Learned estimates of DFT results for real and hypothetical materials (not simulated directly):

| Crystal | Theory | Remark | Formation energy per atom (ΔE<sub>f</sub>) [eV per atom] |
|---|---|---|---|
| melt-quenched amorphous (Al<sub>2</sub>O<sub>3</sub>)<sub>0.464</sub>(Sc<sub>2</sub>O<sub>3</sub>)<sub>0.355</sub>(TiO<sub>2</sub>)<sub>0.182</sub> | ML-r²SCAN | a learned potential made the glass | -3.3 |
| melt-quenched amorphous Si<sub>0.58</sub>Sr<sub>0.25</sub>Y<sub>0.17</sub>O<sub>1.54</sub>N<sub>0.08</sub> | ML-r²SCAN | a learned potential made the glass | -3.1 |
| amorphous Si26S4Te70 | ML-r²SCAN+D3 | a learned potential made the glass | 0.0 |
| amorphous Sb83Al17 oxynitride with 29% N | ML-r²SCAN | a learned potential made the glass | -1.4 |
| melt-quenched amorphous Si<sub>0.36</sub>Mg<sub>0.33</sub>Sr<sub>0.31</sub>O<sub>0.99</sub>N<sub>0.25</sub> | ML-r²SCAN | a learned potential made the glass | -2.6 |
| melt-quenched amorphous Ge<sub>47</sub>Si<sub>14</sub>Te<sub>14</sub>Se<sub>25</sub> (at.%) | ML-r²SCAN+D3 | a learned potential made the glass | 0.0 |
| melt-quenched amorphous Si<sub>0.88</sub>Sc<sub>0.12</sub>O<sub>1.46</sub>N<sub>0.32</sub> | ML-r²SCAN | a learned potential made the glass | -2.6 |
| melt-quenched amorphous Si<sub>0.65</sub>Y<sub>0.3</sub>Ta<sub>0.05</sub>O<sub>1.21</sub>N<sub>0.45</sub> | ML-r²SCAN | a learned potential made the glass | -2.6 |
| amorphous La2O3-MgO-SiO2 (molar ratio 23.5:45.7:30.9) | ML-r²SCAN | a learned potential made the glass | -3.3 |
| melt-quenched amorphous (SiO<sub>2</sub>)<sub>0.675</sub>(La<sub>2</sub>O<sub>3</sub>)<sub>0.219</sub>(Sc<sub>2</sub>O<sub>3</sub>)<sub>0.106</sub> | ML-r²SCAN | a learned potential made the glass | -3.3 |
| amorphous Al78Si14Sc8 oxide | ML-r²SCAN | a learned potential made the glass | -3.1 |
| melt-quenched amorphous Ge<sub>44</sub>Si<sub>7</sub>Se<sub>49</sub> (at.%) | ML-r²SCAN+D3 | a learned potential made the glass | -0.1 |
| melt-quenched amorphous Ge<sub>11</sub>As<sub>44</sub>Te<sub>42</sub>Se<sub>3</sub> (at.%) | ML-r²SCAN+D3 | a learned potential made the glass | 0.1 |
| melt-quenched amorphous Ga<sub>13</sub>As<sub>36</sub>Te<sub>27</sub>Se<sub>24</sub> (at.%) | ML-r²SCAN+D3 | a learned potential made the glass | -0.1 |
| melt-quenched amorphous (SiO<sub>2</sub>)<sub>0.658</sub>(Ta<sub>2</sub>O<sub>5</sub>)<sub>0.268</sub>(Y<sub>2</sub>O<sub>3</sub>)<sub>0.074</sub> | ML-r²SCAN | a learned potential made the glass | -3.0 |
| melt-quenched amorphous (Y<sub>2</sub>O<sub>3</sub>)<sub>0.786</sub>(SiO<sub>2</sub>)<sub>0.214</sub> | ML-r²SCAN | a learned potential made the glass | -3.5 |
| amorphous Mg50Al40Ta10 oxide | ML-r²SCAN | a learned potential made the glass | -3.0 |
| melt-quenched amorphous (SiO<sub>2</sub>)<sub>0.837</sub>(Sc<sub>2</sub>O<sub>3</sub>)<sub>0.087</sub>(La<sub>2</sub>O<sub>3</sub>)<sub>0.058</sub>(Ta<sub>2</sub>O<sub>5</sub>)<sub>0.017</sub> | ML-r²SCAN | a learned potential made the glass | -3.1 |
| melt-quenched amorphous Ge<sub>45</sub>Sb<sub>12</sub>S<sub>43</sub> (at.%) | ML-r²SCAN+D3 | a learned potential made the glass | -0.1 |
| melt-quenched amorphous Si<sub>0.76</sub>Al<sub>0.24</sub>O<sub>1.61</sub>N<sub>0.18</sub> | ML-r²SCAN | a learned potential made the glass | -2.7 |
| melt-quenched amorphous Si<sub>0.82</sub>Al<sub>0.1</sub>La<sub>0.08</sub>O<sub>1.66</sub>N<sub>0.16</sub> | ML-r²SCAN | a learned potential made the glass | -2.8 |
| melt-quenched amorphous Ge<sub>31</sub>As<sub>6</sub>S<sub>63</sub> (at.%) | ML-r²SCAN+D3 | a learned potential made the glass | -0.2 |
| melt-quenched amorphous Al<sub>9</sub>Sb<sub>33</sub>Te<sub>30</sub>Se<sub>28</sub> (at.%) | ML-r²SCAN+D3 | a learned potential made the glass | -0.2 |
| melt-quenched amorphous (Sc<sub>2</sub>O<sub>3</sub>)<sub>0.212</sub>(SiO<sub>2</sub>)<sub>0.372</sub>(SrO)<sub>0.346</sub>(Y<sub>2</sub>O<sub>3</sub>)<sub>0.071</sub> | ML-r²SCAN | a learned potential made the glass | -3.4 |